ML-r²SCAN+rVV10 gives CrLaH3 (space group Cmcm) a shear elastic modulus of 53 GPa.